Estimated by a model fitted to DFT

compound; space group; system; functional; remark; result
ordered Hf₀.₅Zr₀.₅O₂; Pc, #7; beryllium dopant on a zirconium site paired with a tungsten dopant on a hafnium site, long-range-ordered alloy; estimated HSE06; shallow levels aren't counted; (+2/+1) CTL above the VBM 0.97 eV
α-Al2O3; R-3c; Fe on Al's site next to interstitial Cl; ML-predicted HSE06; shallow levels aren't counted; (+2/+1) CTL above the VBM 0.7 eV
Si-I; -; magnesium on a lattice site paired with chlorine in an interstitial position; estimated HSE06; shallow levels aren't counted; (0/-1) CTL above the VBM 0.52 eV
4H-SiC; P63mc; Cu on C's site next to N on Si's site; surrogate HSE06; shallow levels aren't counted; (-1/-2) CTL above the VBM 2.21 eV
monoclinic HfO₂; P2₁/c, #14; potassium dopant on a hafnium site paired with carbon in an interstitial position; ML-predicted HSE06; shallow levels aren't counted; (+1/-1) CTL above the VBM 3.49 eV
hexagonal GaN; -; arsenic dopant on a nitrogen site paired with a lanthanum dopant on a gallium site; ML-HSE06; shallow levels aren't counted; (+2/+1) CTL above the VBM 0.47 eV
c-In₂O₃; -; iron dopant on an indium site paired with a zinc dopant on an indium site; estimated HSE06; shallow levels aren't counted; (+1/0) CTL above the VBM 0.57 eV